ML-r²SCAN+rVV10 predicts that a (101) slab of monoclinic TlGeBSe3S4 [Cc] has an ionisation energy of 5.44 eV.
ML-HSE predicts that orthorhombic Cs2BeS3 [Pbcm] has an estimated energy band gap of 3.34 eV.
ML-HSE06 + spin-orbit coupling predicts that the junction between GaSb and In0.1875Ga0.8125As0.1875P0.8125, coherently strained to (110)-oriented GaAs (remark: this method failed a lab check) has a conduction band offset ΔE_c (positive if lower in GaSb) of 0.28 eV.
an ML model of the study of adsorption in HSE06 (starting from r²SCAN's structures) predicts that a (001) slab of monoclinic HfTa2N [C2/m] has a DFT-HSE06 adsorption energy of atomic nitrogen of -1.64 eV.